Estimated by a model fitted to DFT

[estimated HSE06] monoclinic ZrO2, one Ge atom in place of a host Zr atom as a nearest neighbour of the Ni interstitial: binding energy in the neutral charge state = 0.96 eV
[ML-HSE06] sinoite (Si2N2O), nearest-neighbor pair of the oxygen vacancy and gallium substituting for oxygen: binding energy with pair and constituents neutral = 0.98 eV
[estimated HSE06] wurtzite GaN, interstitial Cr next to Al occupying one Ga site: binding energy associated with Al_Ga(0) + Cr_i(+3) → Al_Ga–Cr_i(+3) = -0.01 eV
[ML-estimated HSE06] ZB GaAs, Cu on Ga's site next to F on As's site: binding energy (positive if they attract) (Cu_Ga(-2) + F_As(+2) → Cu_Ga–F_As(0)) = 1.94 eV
[ML-HSE06] β-Ga2O3, B-on-Ga substitution immediately neighbouring Ca at a site normally held by Ga: complex binding energy with E_F at the conduction band's bottom = 0.42 eV
[ML-estimated HSE06] germanium, interstitial Co next to interstitial H: E_B (neutral) = 1.5 eV
[ML-estimated HSE06] HfO2 [Pca21], nearest-neighbour configuration of the Nb-on-Hf substitution and the N_O substitutional defect: fixed-charge binding energy for N_O(-1) + Nb_Hf(0) → N_O–Nb_Hf(-1) = 0.24 eV
[surrogate HSE06] wurtzite AlN, H_i interstitial beside Ti in place of one Al atom: binding energy of the neutral pair = 2.6 eV
[surrogate HSE06] theta-Al2O3 [C2/m], single In atom replacing Al adjacent to Re occupying one Al site: binding energy of the +1 complex = 0.04 eV
[ML-estimated HSE06] InGaZnO4 [P2/m], one Ca atom in place of a host In atom paired with the In_i defect at nearest-neighbour distance, an ordered alloy: Fermi-level-dependent binding energy at the conduction band's bottom = 1.04 eV
[ML-HSE06] molybdenite (MoS2) [P63/mmc], Ba_Mo-Lu_Mo pair: energy released by the reaction Ba_Mo(0) + Lu_Mo(-1) + h⁺ → Ba_Mo–Lu_Mo(0) = 0.96 eV
[ML-estimated HSE06] MgO [Fm-3m], Be substituting for Mg next to Sr on the Mg site: fixed-charge binding energy (q = -1) = 0.43 eV
[ML-estimated HSE06] HfSiO4 [I41/amd], nearest-neighbor pair of interstitial Cu and an extra, interstitial C atom: pair binding energy at total charge +6 = -2.22 eV
[surrogate HSE06] quartz-type GeO2, Fe interstitial with Li at an interstitial site as its nearest neighbour: binding energy when E_F lies at the conduction band's bottom = 0.55 eV
[ML-estimated HSE06] ZrSiO4 [I41/amd], As_Zr-W_Si complex: defect-pair binding energy for As_Zr(-1) + W_Si(0) → As_Zr–W_Si(-1) = 0.91 eV
[ML-predicted HSE06] 3C-SiC, Bi in place of one Si atom paired with C replacing a Si atom: equilibrium binding energy at the valence band's top = 0.2 eV
[ML-estimated HSE06] cuprite (Cu2O), first-neighbour pair formed by one Li atom in an interstitial position and substitutional K on the Cu site: binding energy for E_F pinned at the conduction band's bottom = 0 eV
[surrogate HSE06] cubic In2O3, single Li atom replacing In adjacent to the O monovacancy: binding energy for E_F pinned at mid-gap = 2.26 eV
[ML-HSE06] zinc-blende ZnSe, Fe at an interstitial site adjacent to Cl at a site normally held by Se: complex binding energy for total charge +1 = 0.19 eV
[ML-estimated HSE06] β-Si3N4, complex of Cd replacing a Si atom and a Sc atom occupying a Si site: binding energy (positive if they attract) (Cd_Si(0) + Sc_Si(-1) → Cd_Si–Sc_Si(-1)) = 0.36 eV
[surrogate HSE06] wurtzite ZnO [P63mc], nearest-neighbour configuration of an interstitial Fe atom and Ag on the Zn sublattice: defect-pair binding energy for Ag_Zn(0) + Fe_i(+2) → Ag_Zn–Fe_i(+2) = 1.3 eV
[ML-HSE06] diamond cubic Si, Ti on Si's site next to Zn on Si's site: binding energy with the Fermi level at the conduction band's bottom = 0.3 eV
[ML-estimated HSE06] HfZrO4 [Pc], In_Zr-V_Zr pair, an ordered alloy: binding energy with pair and constituents neutral = 0.83 eV
[surrogate HSE06] hexagonal La2O3, substitutional Sc on the La site next to a single La vacancy: neutral complex dissociation energy = 0.48 eV